Surrogate-model predictions

F-43m AlAs(110) on a P-3m1 SnSe2(0001) substrate / estimated r²SCAN+rVV10 / work of separation 0.18 J/m²
Fm-3m Ag(100) on a P63/mmc MoS2(0001) substrate / estimated r²SCAN+rVV10 (remark: this method failed a lab check: work of separation) / work of separation 0.81 J/m²
Fd-3m LaNi2(110) on a P2/c ScTaO4(010) substrate / estimated r²SCAN+rVV10 (remark: this method failed a lab check: work of separation) / work of separation 1.26 J/m²
Immm V3B4(110) on Pnma NiSi(001) / estimated r²SCAN+rVV10 / work of separation 3.33 J/m²
Na(110) deposited on LiCl(110) / estimated r²SCAN+rVV10 (remark: this method failed a lab check: a work of adhesion's change between two substrates) / work of separation 0.3 J/m²
Fm-3m LaMg3(110) on an Im-3m Li(110) substrate / estimated r²SCAN+rVV10 / work of separation 1.28 J/m²
Pm-3m HfIr3(110) on an I4/m Ti5Se4(100) substrate / estimated r²SCAN+rVV10 / work of separation 3 J/m²
Fm-3m ErSb(100) on a Pm-3m Ni3Si(100) substrate / estimated r²SCAN+rVV10 / work of separation 2.79 J/m²
P63/mcm Nb5N6(0001) on a P42/mnm TiO2(101) substrate / estimated r²SCAN+rVV10 (remark: this method failed a lab check: work of separation) / work of separation 2.46 J/m²
I4/mmm WSi2(101) on Pm-3m Ti3AlC(110) / estimated r²SCAN+rVV10 / work of separation 5.08 J/m²
Pnma SrRuO3(010) on a P21/c Pd7Se2(001) substrate / estimated r²SCAN+rVV10 / work of separation 1.98 J/m²
Pnma TiSi(001) on Im-3m Li(100) / estimated r²SCAN+rVV10 / work of separation 1.77 J/m²
Pbca HfO2(001) on a Fm-3m TbN(100) substrate / estimated r²SCAN+rVV10 / work of separation 1.95 J/m²
P63/mmc Sm(0001) on R-3 ScCl3(0001) / estimated r²SCAN+rVV10 (remark: this method failed a lab check: work of separation) / work of separation 0.74 J/m²
Im-3m Ta(100) on Pnma PtSi(101) / estimated r²SCAN+rVV10 / work of separation 4.18 J/m²
P63/mmc Ta2AlC(0001) on an Im-3m Cr(111) substrate / estimated r²SCAN+rVV10 / work of separation 4.01 J/m²
F-43m BN(100) on a F-43m GaSb(110) substrate / estimated r²SCAN+rVV10 / work of separation 0.89 J/m²
Fd-3m YIr2(100) on a P63/mmc Ti3AlC2(0001) substrate / estimated r²SCAN+rVV10 / work of separation 4.58 J/m²
Fm-3m ThGe(100) on an Im-3m Ir3Ge7(100) substrate / estimated r²SCAN+rVV10 / work of separation 2.03 J/m²
Pm-3m RuAl(100) on an Ia-3 Mg3P2(100) substrate / estimated r²SCAN+rVV10 (remark: this method failed a lab check: work of separation) / work of separation 3.52 J/m²
Ccce AuSn4(001) on a P4/mbm Ta3B2(110) substrate / estimated r²SCAN+rVV10 / work of separation 2.98 J/m²
Fm-3m Co(110) on a C2/c LiTa3O8(110) substrate / estimated r²SCAN+rVV10 (remark: this method failed a lab check: work of separation) / work of separation 0.7 J/m²
Fm-3m Cu(100) on a P2/c ScNbO4(110) substrate / estimated r²SCAN+rVV10 (remark: this method failed a lab check: work of separation) / work of separation 0.89 J/m²
Pm-3m NiAl(110) on P63/mmc AuSn(10-10) / estimated r²SCAN+rVV10 / work of separation 1.85 J/m²
Pm-3n Nb3Ge(100) on a P-31m Ta2N(10-10) substrate / estimated r²SCAN+rVV10 / work of separation 5.25 J/m²
P-3m1 Ni2In3(01-11) on R-3m CuRhO2(01-12) / estimated r²SCAN+rVV10 (remark: this method failed a lab check: work of separation) / work of separation 1.84 J/m²
V(110) on MoN-ended MoN(11−20) (δ-MoN structure) / estimated r²SCAN+rVV10 (remark: this method has passed no lab check, and failed one on pairs that react) / work of separation 5.26 J/m²
F-43m ZnSe(110) on I-42d ZnGeAs2(101) / estimated r²SCAN+rVV10 / work of separation 0.65 J/m²
I4/mmm Bi2O2Se(112) on Pnma Cs2S(100) / estimated r²SCAN+rVV10 / work of separation 0.55 J/m²
R-3 ZnSnF6(01-12) on a P-43m Cu3VSe4(110) substrate / estimated r²SCAN+rVV10 / work of separation 0.45 J/m²
I4/mcm Nb5Si3(100) on P2/c ScTaO4(010) / estimated r²SCAN+rVV10 (remark: this method failed a lab check: work of separation) / work of separation 1.53 J/m²
P4/mmm FeNi(100) on a P21/m V2O5(001) substrate / estimated r²SCAN+rVV10 (remark: this method failed a lab check: work of separation) / work of separation 2.72 J/m²